Approximate values from a learned model for known or invented materials:

With ML-r2SCAN, we obtain for ScAgPoS (P21) a static permittivity of 22. Calculations on Np(HPO3)2 (C2/m) with ML-r2SCAN+rVV10 yield a shear modulus of 23 GPa. With ML-r2SCAN, we obtain for the (010) surface of MnPbO3 (C2/c) an ionization potential of 5.0 eV. Calculations on Sn incorporated on the Bi sublattice in LaBi3Se6 (P21/m) with ML-DD-RSH-CAM (remark: further charges may be stable) yield a transition level above valence band (+1/0) of 0.6 eV. Calculations on amorphous Si79Y21 oxynitride with 16% N with ML-HSE06 (remark: a learned potential made the glass) yield a predicted gap with tail states of 4.9 eV. Calculations on Ni3SrO4 (R-3m) with ML-r2SCAN yield an electronic permittivity by r2SCAN of 5.3. With ML-r2SCANh, we obtain for Ru2Mo2Se9 (P-1) (remark: without LO-TO splitting) a top optical phonon of 334 cm⁻¹. With ML-r2SCAN and HSE06, we obtain for Al3CrSe6 (R-3) an electronic permittivity of 8. With ML-r2SCAN, we obtain for Ba4MgSn7Pd10 (Pm) a shear modulus of 21 GPa. With ML-r2SCAN, we obtain for a neutral O vacancy in MgCo4O8 (R3m) (O-rich) a defect formation energy of 2.1 eV. With ML-r2SCAN, we obtain for CuTe4O6F6 (P-1) (remark: without LO-TO splitting) a top optical phonon of 782 cm⁻¹. With ML-r2SCAN, we obtain for the (01-11) facet of CsK3Na2As2 (P3m1) a surface energy of 0.2 J/m².